junction between MgS1−xTex (x = 0.5625) and ZnTe on a (001) ZnTe substrate / ML-HSE06 with spin–orbit coupling (remark: this method failed a lab check) / conduction band offset ΔEc (positive if lower in MgS0.4375Te0.5625) 0.03 eV
junction between AlAs1−xPx (x = 0.125) and Zn0.5625Cd0.4375S0.6875Se0.3125 on a (001) GaAs substrate / ML-HSE06 with spin–orbit coupling (remark: this method failed a lab check) / conduction band offset ΔEc (positive if lower in AlAs0.875P0.125) -0.46 eV
junction between InxAl1−xAs (x = 0.75) and GaAs on a (001) GaAs substrate / ML-HSE06 with spin–orbit coupling (remark: this method failed a lab check) / conduction band offset ΔEc (positive if lower in In0.75Al0.25As) 0.23 eV
junction between Al0.8125Ga0.1875As0.75Sb0.25 and Zn0.1875Cd0.3125Mg0.5Se on a (110) InAs substrate / ML-HSE06 with spin–orbit coupling (remark: this method failed a lab check) / conduction band offset ΔEc (positive if lower in Al0.8125Ga0.1875As0.75Sb0.25) -0.30 eV
junction between InAs1−xPx (x = 0.5625) and InP on a (001) GaSb substrate / ML-HSE06 with spin–orbit coupling (remark: this method failed a lab check) / conduction band offset ΔEc (positive if lower in InAs0.4375P0.5625) 0.20 eV
In0.125Al0.875N/Cd0.1875Zn0.8125O on GaN(0001) / ML-HSE06 with spin–orbit coupling (remark: this method failed a lab check) / conduction band offset ΔEc (positive if lower in In0.125Al0.875N) -1.42 eV
junction between In0.25Ga0.75As0.125Sb0.875 and AlxGa1−xSb (x = 0.125) on a (001) GaSb substrate / ML-HSE06 with spin–orbit coupling (remark: this method failed a lab check) / conduction band offset ΔEc (positive if lower in In0.25Ga0.75As0.125Sb0.875) 0.31 eV
junction between Si0.0625Ge0.84375Sn0.09375 and GaAs1−xPx (x = 0.125) on a (110) AlAs0.5P0.5 substrate / ML-HSE06 with spin–orbit coupling (remark: this method failed a lab check) / conduction band offset ΔEc (positive if lower in Si0.0625Ge0.84375Sn0.09375) 0.41 eV
junction between GaAs1−xSbx (x = 0.875) and In0.0625Al0.9375As0.9375Sb0.0625 on a (001) In0.49Ga0.51As substrate / ML-HSE06 with spin–orbit coupling (remark: this method failed a lab check) / conduction band offset ΔEc (positive if lower in GaAs0.125Sb0.875) -0.14 eV
junction between In0.1875Al0.8125As0.1875Sb0.8125 and AlAs1−xSbx (x = 0.875) on a (110) GaSb substrate / ML-HSE06 with spin–orbit coupling (remark: this method failed a lab check) / conduction band offset ΔEc (positive if lower in In0.1875Al0.8125As0.1875Sb0.8125) 0.01 eV
junction between GaAs and Si0.09375Ge0.8125Sn0.09375 on a (001) Si substrate / ML-HSE06 with spin–orbit coupling (remark: this method failed a lab check) / conduction band offset ΔEc (positive if lower in GaAs) -0.12 eV
junction between GaAs and Al0.5Ga0.5As0.9375P0.0625 on a (001) GaAs substrate / ML-HSE06 with spin–orbit coupling (remark: this method failed a lab check) / conduction band offset ΔEc (positive if lower in GaAs) 0.33 eV